Estimated by a model fitted to DFT

OsSb₂(010)/AlSb(110) interface by estimated r2SCAN+rVV10 -> work of separation per unit area 1.4 J m⁻²
Pt(111)/TaB₂(0001) interface by estimated r2SCAN+rVV10 -> work of separation per unit area 5.67 J m⁻²
C2/m Pt3Si(11-1) on P3221 SiO2(10-10) by estimated r2SCAN+rVV10 (remark: this method failed a lab check: work of separation) -> work of separation per unit area 2.31 J m⁻²
Re(101̄0)/FeF₂(101) interface by estimated r2SCAN+rVV10 (remark: this method failed a lab check: work of separation) -> work of separation per unit area 1.8 J m⁻²
SrPd₂(100)/TiSb₂(101) interface by estimated r2SCAN+rVV10 -> work of separation per unit area 2.22 J m⁻²
Ta₂B(101)/NbTe₄(111) interface by estimated r2SCAN+rVV10 -> work of separation per unit area 2.82 J m⁻²
Cmcm LaRh(010) on Fm-3m ScSb(100) by estimated r2SCAN+rVV10 -> work of separation per unit area 1.44 J m⁻²
Ca(110)/Cr₅B₃(001) interface by estimated r2SCAN+rVV10 -> work of separation per unit area 2.64 J m⁻²
Al₅C₃N(0001)/MgPSe₃(0001) interface by estimated r2SCAN+rVV10 -> work of separation per unit area 0.35 J m⁻²
Cmcm Hf3AlN(021) on Pm-3m LiTl(100) by estimated r2SCAN+rVV10 -> work of separation per unit area 2.18 J m⁻²
WC(112̄0)/NiSb(101̄0) interface by estimated r2SCAN+rVV10 -> work of separation per unit area 2.82 J m⁻²
MoN(112̄0)/Ti₃InN(111) interface by estimated r2SCAN+rVV10 -> work of separation per unit area 4.96 J m⁻²